All values below are estimates from a machine-learned model of what the named method would give, not calculations or measurements. Some random noise has been added.

When the Ni-S pair (Ni_i–S_O) in A-La2O3 is treated with ML-predicted HSE, the binding energy (positive if they attract) (between neutral defects) is about 0.1 eV.
ML-predicted HSE E_bind (neutral defects, positive = bound) for Pd_i–Ga_Si in zinc blende Si0.5Ge0.5 (an ordered alloy): 1.2 eV.
The ML-predicted HSE prediction for the total vacancy-dopant binding energy of a vacancy with three Sb on neighbouring lattice sites in diamond-cubic germanium (#227) (remark: all defects neutral) is about 4.73 eV.
Note that the ML-predicted HSE interstitial-to-cluster binding energy for the defect in diamond-cubic Ge (Fd-3m) made by adding one tantalum atom in an interstitial position to the dopant-decorated vacancy Bi3V (remark: all defects neutral) is 1.5 eV.
For the Ta (110)/In₂O₃ (110) (bixbyite structure) interface with fluorine at a coverage of 1/4 ML (remark: not checked against measurements), the work of separation expected from ML-predicted r²SCAN is 2.7 J/m2.
The work of separation (relaxed, with the impurity staying on whichever surface gives the lower energy) for an interface holding silicon at a coverage of 0.38 ML between Os (0001) and CaF₂ (111) (fluorite type) (remark: not checked against measurements), according to ML-predicted r²SCAN, is 0.4 J/m2.
Density functional theory with ML-predicted r²SCAN puts the work of separation for Mo (110) on Mo₂N (001) (anti-anatase type) with a sheet density of 1.3e15 phosphorus atoms per cm² where the two meet (remark: not checked against measurements) at 1.9 J/m2.
Checked the ML-predicted HSE binding energy (positive if they attract) (between neutral defects) for the (Znᵢ–Ni_Ge) defect complex in zinc-blende Si₀.₅Ge₀.₅ (F4̄3m, cubic, alloy with ordered site occupancy) and got 2.0 eV.
Within the ML-predicted r²SCAN approximation, the separation energy per unit area (after relaxation, impurity kept on the side that minimizes the energy) for a layer of Nb (110) on a substrate of CaF₂ (111) (fluorite type) with oxygen at 12.6 atoms per nm² sandwiched between them (remark: not checked against measurements) takes the value 0.1 J/m2.
The ML-predicted r²SCAN functional places the solute segregation energy (energy with the dopant at its preferred interface site less that with it in the semiconductor) for the Mg_Si substitutional defect at the buried interface of BaGe₆-covered Si (001) (remark: an idealized interface) at -2.0 eV.
For diamond cubic Si (Fd-3m) containing a single copper interstitial attached to a vacancy with one Mg on neighbouring lattice sites, the ML-predicted HSE interstitial binding energy (relative to the existing neutral cluster and a distant neutral interstitial, positive if bound) is 2.8 eV.
